These calculated values have been blurred a little, so none is exact

| compound | space group | case | method | remark | pairing energy (energy released on pairing) for neutral pair from neutral constituents [eV] |
|---|---|---|---|---|---|
| wurtzite gallium(III) nitride | - | Sc substitutional on Ga paired with a B substitutional on Ga | approximate HSE06 | - | 0.13 |
| monoclinic hafnium dioxide | P2₁/c | Hf monovacancy paired with a S substitutional on O | approximate HSE06 | S_O–v_Hf(0) can rearrange into a lower defect; S_O–v_Hf can rearrange into a lower defect; the host may rearrange around v_Hf(0) | 7.27 |